# ML estimates for materials that may not exist

According to ML-DFT (r2SCAN), CaH2 (Pnma) has a high-frequency dielectric constant ε$_∞$ of 4.1.
According to ML-r²SCAN+U on a learned potential's paths, barium vacancy hopping in BaSrGdBiO$_6$ (P$\bar{1}$) (ion charge: 2, path: the easiest) has a diffusion barrier of 2.5 eV.